Rough figures, taken from calculations and perturbed at random

| Compound | Space group | System | Theory | Remark | Result |
|---|---|---|---|---|---|
| GeO2 | - | Ta in interstitial configuration with charge +2, α-quartz, unpaired electrons: 1 | approximate r2SCAN | In r2SCAN a form with the displaced host atom further from the guest, or the host further rearranged, lies up to 0.3 eV below the lowest compact form | activation energy for migration (along [0 0 1]) 1.01 eV |
| zinc-blende GaP | - | diffusing Be interstitials with charge +2 | approximate HSE06 | - | energy barrier for diffusion (excluding formation) (in all three dimensions) 1.31 eV |
| Sc2O3 | Ia-3 | migration of interstitial N, bixbyite, charge +3 | approximate r2SCAN | - | migration enthalpy (in all three dimensions) 0.56 eV |
| BAs | - | Se(As) diffusing via V(As) [0], zinc-blende | approximate r2SCAN | In r2SCAN the search met a form with two or more host atoms on other elements' sites, 4.9 eV under the path's top; The r2SCAN search in 64 sites also met a path whose top is at only about 6.1 eV; The program warned of unstable_filling at the lowest form or on the highest hop, so an electronic state may not be the lowest; At the highest saddle the closed shell isn't the lowest electronic state | rate-limiting migration barrier (in all three dimensions) 6.46 eV |
| MgO | Fm-3m | diffusing N interstitials in charge state +1, rock-salt, unpaired electrons: 2 | approximate HSE06 | - | migration enthalpy (in all three dimensions) 2.86 eV |
| BeO | P63mc | interstitial K atoms carrying total charge +1, wurtzite | approximate r2SCAN | - | long-range migration barrier (within the (0 0 1) plane) 1.24 eV |
| GaN | P63mc | Zr_Ga + V_Ga complex in the -2 charge state, wurtzite | approximate r2SCAN | - | migration energy (in all three dimensions) 2.87 eV |
| ZrSiO4 | - | N on the O site paired with a O vacancy [-1], zircon-type | approximate HSE06 | At the highest saddle the closed shell isn't the lowest electronic state | migration energy (in all three dimensions) 4.21 eV |
| bixbyite In2O3 | - | Cu in interstitial configuration with charge +2, unpaired electrons: 1 | approximate HSE06 | - | migration barrier (in all three dimensions) 0.29 eV |
| HfO2 | P21/c | interstitial Au carrying total charge +3, monoclinic | approximate HSE06 | - | rate-limiting migration barrier (in all three dimensions) 3.5 eV |
| ZnTe | - | interstitial As atom [+1], zinc-blende | approximate r2SCAN | - | migration energy (in all three dimensions) 0.33 eV |
| zinc-blende ZnS | - | substitutional O on the S sublattice diffusing with a S vacancy in charge state +2 | approximate r2SCAN | - | migration barrier (in all three dimensions) 2.08 eV |
| rhombohedral LiTaO3 | - | F substituting O and migrating via a O vacancy, q = +3 | approximate HSE06 | The guest and the vacancy have formal charges of one sign, so they may repel, and be kept together only by the definition | long-range migration barrier (in all three dimensions) 0.94 eV |
| WS2 | P63/mmc | interstitial zinc diffusion, bulk 2H, charge +2 | approximate r2SCAN | - | migration enthalpy (within the (0 0 1) plane) 0.22 eV |
| AlAs | F-43m | +1 state of Ti on interstitial sites, zinc-blende, unpaired electrons: 3 | approximate r2SCAN | - | migration barrier (in all three dimensions) 2.03 eV |
| WSe2 | - | +3 state of La(i), bulk 2H | approximate HSE06 | r2SCAN's barrier changed by -0.38 eV from the smaller supercell to the larger, so it may not be converged in the cell's size | long-range migration barrier (within the (0 0 1) plane) 1.87 eV |